{"compound": "orthorhombic PdIr3O8", "space_group": "Immm, no. 71", "system": "O vacancy diffusion, path: the easiest", "method": "ML-r2SCAN on a learned potential's paths", "migration energy [eV]": 2.68}